Machine-learning estimates, not calculations

We ran ML-predicted hybrid DFT (HSE06) on Be on C's site next to interstitial Na in 4H-SiC in P63mc and found that its E$_{b}$ (energy cost of separating the pair) for ($\mathrm{Be_{C}}$-$\mathrm{Na_{i}}$)$^{+}$ formed from $\mathrm{Be_{C}}^{0}$ + $\mathrm{Na_{i}}^{+}$ is 0.78 eV. When the $\mathrm{Sc_{In}}$-$\mathrm{F_{P}}$ associate in InP (indium monophosphide) is calculated with ML-estimated hybrid DFT (HSE06), the E$_{b}$ (energy cost of separating the pair) for ($\mathrm{F_{P}}$-$\mathrm{Sc_{In}}$)$^{2+}$ formed from $\mathrm{F_{P}}^{2+}$ + $\mathrm{Sc_{In}}^{0}$ is 0.39 eV. When the $\mathrm{Si_{O}}$-$\mathrm{La_{Hf}}$ associate in baddeleyite-type hafnium dioxide is calculated with ML-estimated hybrid DFT (HSE06) (remark: shallow levels aren't counted), the double acceptor level (2−/−) above E$_{v}$ is 3.78 eV. We ran estimated hybrid DFT (HSE06) on the $\mathrm{V_{Si}}$-$\mathrm{B_{Si}}$ associate in beta-trisilicon tetranitride in P6$_{3}$/m (remark: shallow levels aren't counted) and found that its acceptor ionization energy (−/0) is 1.34 eV.